{"formula": "Sr2Pt6Al", "sg": "P-3m1, No. 164", "xc": "ML-r2SCAN", "remark": "probably metallic, and in good metals electrons carry most of the heat", "minimum lattice thermal conductivity [W/(m K)]": 0.591}
{"formula": "Sr3Al3Si2", "sg": "Cmcm, No. 63", "xc": "ML-r2SCAN", "remark": "probably metallic, and in good metals electrons carry most of the heat", "minimum lattice thermal conductivity [W/(m K)]": 0.757}
{"formula": "Sr2MnTa2O8", "sg": "C2/c, No. 15", "xc": "ML-r²SCAN+U", "minimum lattice thermal conductivity [W/(m K)]": 1.01}
{"formula": "Ti2Zn5Mo4", "sg": "Pc, No. 7", "xc": "ML-r2SCAN", "remark": "probably metallic, and in good metals electrons carry most of the heat", "minimum lattice thermal conductivity [W/(m K)]": 1.05}
{"formula": "VNb2Mn3", "sg": "P4/mmm, No. 123", "xc": "ML-r2SCAN", "remark": "probably metallic, and in good metals electrons carry most of the heat", "minimum lattice thermal conductivity [W/(m K)]": 1.18}
{"formula": "Sr2CoGe", "sg": "P2_1/m, No. 11", "xc": "ML-r2SCAN", "remark": "probably metallic, and in good metals electrons carry most of the heat", "minimum lattice thermal conductivity [W/(m K)]": 0.450}
{"formula": "YFeP", "sg": "P6_3/mmc, No. 194", "xc": "ML-r2SCAN", "remark": "probably metallic, and in good metals electrons carry most of the heat", "minimum lattice thermal conductivity [W/(m K)]": 1.04}
{"formula": "Ag4TeSe4", "sg": "I4/m", "xc": "ML-r2SCAN", "remark": "probably metallic, and in good metals electrons carry most of the heat", "minimum lattice thermal conductivity [W/(m K)]": 0.316}
{"formula": "Sc10Sb9Pd7Au3", "sg": "P-4m2, No. 115", "xc": "ML-r2SCAN", "remark": "probably metallic, and in good metals electrons carry most of the heat", "minimum lattice thermal conductivity [W/(m K)]": 0.668}
{"formula": "Ba3Co(CO)3", "sg": "P6_3/m, No. 176", "xc": "ML-r2SCAN", "minimum lattice thermal conductivity [W/(m K)]": 0.653}
{"formula": "Cu6Au5Sb", "sg": "Immm, No. 71", "xc": "ML-r2SCAN", "remark": "probably metallic, and in good metals electrons carry most of the heat", "minimum lattice thermal conductivity [W/(m K)]": 0.594}
{"formula": "MgSc8S4", "sg": "I4/m, No. 87", "xc": "ML-r2SCAN", "remark": "probably metallic, and in good metals electrons carry most of the heat", "minimum lattice thermal conductivity [W/(m K)]": 0.97}
{"formula": "Ta7MoAu8S16", "sg": "P-3m1, No. 164", "xc": "ML-r2SCAN", "remark": "probably metallic, and in good metals electrons carry most of the heat", "minimum lattice thermal conductivity [W/(m K)]": 0.636}
{"formula": "TiTa3B4", "sg": "Pmm2, No. 25", "xc": "ML-r2SCAN", "remark": "probably metallic, and in good metals electrons carry most of the heat", "minimum lattice thermal conductivity [W/(m K)]": 1.77}
{"formula": "La4CuSi3", "sg": "Pmm2, No. 25", "xc": "ML-r2SCAN", "remark": "probably metallic, and in good metals electrons carry most of the heat", "minimum lattice thermal conductivity [W/(m K)]": 0.562}
{"formula": "ZnMgCr4O8", "sg": "Cm, No. 8", "xc": "ML-r²SCAN+U", "minimum lattice thermal conductivity [W/(m K)]": 1.81}